Learned estimates of DFT results for real and hypothetical materials (not first-principles results).

Within ML-r²SCAN and r²SCAN+rVV10, GeAsTe [Pnna, no. 52] is found to have a total (electronic + ionic) dielectric constant of 12.4. Within ML-DFT (r2SCAN), ScBe4Cr7S16 [Fd-3m, no. 227] is found to have a total (electronic + ionic) dielectric constant of 11.2. LiCaAs [P-62m] was studied in ML-r²SCANh, where its total (electronic + ionic) dielectric constant equals 15.0. Within ML-DFT (r2SCAN), Ca2In2Ga5Si4As7 [R-3m, no. 166] is found to have a total (electronic + ionic) dielectric constant of 16.9. LiYO2 [P21/c, no. 14] was studied in ML-DFT (r2SCAN), where its total (electronic + ionic) dielectric constant equals 11.7. Within ML-r²SCAN and HSE06, C10H8N2O8 [P21/c] is found to have a total (electronic + ionic) dielectric constant of 4.73. BNbO4 [C2/m] was studied in ML-hybrid DFT (HSE06), where its total (electronic + ionic) dielectric constant equals 13.6. Within ML-DFT (r2SCAN), NaGaP2Se6 [Fdd2] is found to have a total (electronic + ionic) dielectric constant of 8.2. Within ML-r²SCAN+U and HSE06, K6U9Mn2W5O44 [Pnnm, no. 58] is found to have a total (electronic + ionic) dielectric constant of 17.6. Rb3AlSe3 [P21/c, no. 14] was studied in ML-r²SCAN and r²SCAN+rVV10, where its total (electronic + ionic) dielectric constant equals 7.5. Within ML-HSEsol, Cd4Te3S [P-1] is found to have a total (electronic + ionic) dielectric constant of 10.4. lithium telluride (Li2Te) [R-3m, no. 166] was studied in ML-DFT (r2SCAN), where its total (electronic + ionic) dielectric constant equals 8.2.